formula, symmetry, case, functional, remark, result
amorphous In42.1Mg4.2O26.9N26.9, -, -, ML-r²SCAN+rVV10, a learned potential made the glass, density 6.61 g/cm³
CaW2O7, Cmc21, "O migration by the vacancy mechanism, charge: -2, path: the easiest", ML-r²SCAN on a learned potential's paths, -, migration barrier 0.72 eV
rhombohedral NiNb3F18, R32, -, ML-DFT-HSE06, -, electronic permittivity 2.41
tetragonal Sn2HfPd, P4/mmm, (0 0 1) slab, ML-RPBE, -, adsorption energy of OH by RPBE -0.30 eV
rhombohedral ZnWSiN4, R3, -, ML-DFT-HSE06, -, electronic permittivity 5.09
AgNbO3/PbZrO3 heterostructure on a (001) KNbO3 substrate, -, -, an ML model of a dielectric-dependent hybrid + SOC, this method failed a lab check, electron barrier from the first layer into the second 0.97 eV
orthorhombic CsGa3Ge3As5P, P212121, -, ML-r²SCAN+rVV10, -, bulk modulus 47.7 GPa
orthorhombic FrCuThS3, Cmcm, N_S, ML-DFT-HSE06, further charges may be stable, transition level above valence band (0/-1) 0.68 eV
tetragonal La2TiIr4Te3, P-4m2, -, ML-DFT-r2SCAN, -, plasma frequency 2.21 eV
"a-ZrO2/Zr interface, with 2 O/nm² at the interface", -, -, ML-DFT-r2SCAN, a learned potential made the glass, unrelaxed work of separation 4.26 J/m²
amorphous Sb47In8Te45, -, -, ML-r²SCAN with HSE06's shift, a learned potential made the glass; this method failed a lab check, estimated Tauc gap 0.42 eV
β-Ga2O3/β-AlIn0.25Ga0.75O3 on β-AlIn0.5Ga0.5O3(001), -, -, an ML model of a dielectric-dependent hybrid + SOC, this method failed a lab check, hole barrier from the first layer into the second 0.16 eV
CrB-type NdPt, -, (2 0 1) slab, ML-DFT-r2SCAN, -, work function 3.07 eV
orthorhombic In3AsS2, Pmma, "V_As×, As-rich", ML-DFT-r2SCAN, -, defect formation energy 2.13 eV
tetragonal Ra7Sr(O2)8, I-42m, (0 0 1) slab, ML-DFT-r2SCAN, -, surface energy 0.38 J/m²
La2ZnF8, C2/m, -, ML-r²SCAN+U and HSE06, -, static permittivity 10.7
Nb5Si3 on ZnTe(110), -, -, ML-DFT-r2SCAN, -, interface energy 1.40 J/m²
spinel Y2MgTe4, -, Ni_Mg, ML-r²SCAN+rVV10 with HSE06 band edges, further charges may be stable, transition level above valence band (0/-1) 0.98 eV
orthorhombic Ra2SrGd3O6F3, Pnma, at 300 K, ML-DFT-r2SCAN, -, isotopically pure lattice thermal conductivity 1.69 W/(m K)
cubic Mg2GeIn, F-43m, (3 3 1) slab, ML-DFT-r2SCAN, -, surface energy 0.42 J/m²
amorphous Hf12.3Nb7.8W7.2Al2.7O69.9, -, -, ML-r²SCAN with HSE06's shift, a learned potential made the glass; this method failed a lab check, estimated Tauc gap 4.16 eV
amorphous Zr70La30 oxide, -, -, ML-r²SCAN+rVV10, a learned potential made the glass, density 5.73 g/cm³
K2Na3Sc10Ag5Se20, R-3m, (0001) surface, ML-r²SCAN+rVV10, -, ionization potential 2.94 eV
orthorhombic BaYAuTe2S, Cmcm, -, ML-r²SCAN+rVV10, -, estimated band gap 0.94 eV